A fitted model's guesses for real and hypothetical materials (not first-principles results):

ML-HSE run on H4SeSi [Amm2] finished: predicted E_g^dir (with SOC) = 4.31 eV
ML-GW (G0W0 from r2SCAN) run on BeTe4Zn3 [I-42m] finished: predicted E_g^dir (with SOC) = 2.88 eV
ML-GW (G0W0 from r2SCAN) run on As2S5 [C2/m] finished: predicted E_g^dir (with SOC) = 2.37 eV
ML-HSE run on Rb3In3TiO8 [R-3m] finished: predicted E_g^dir (with SOC) = 4.07 eV
ML-HSE run on CrO4RbTl [Cmcm] finished: predicted E_g^dir (with SOC) = 3.22 eV
ML-r²SCAN run on Li3BiF6 [P21/c] finished: predicted E_g^dir (with SOC) = 4.77 eV
ML-r2SCAN+rVV10 run on GdKMnSe3 [Cmcm] finished: predicted E_g^dir (with SOC) = 1.99 eV
ML-r²SCAN run on N3O11RbU [P1] finished: predicted E_g^dir (with SOC) = 2.56 eV
ML-r2SCAN+rVV10 run on Ge8S21Sn16Te3 [Fm-3m] finished: predicted E_g^dir (with SOC) = 0.36 eV
ML-HSE run on BrCs2I3Pb [Immm] finished: predicted E_g^dir (with SOC) = 1.65 eV
ML-HSE run on CaGa2Cl8 [C2/m] finished: predicted E_g^dir (with SOC) = 5.66 eV
ML-r²SCAN run on CuF6Mg [P312] finished: predicted E_g^dir (with SOC) = 0.50 eV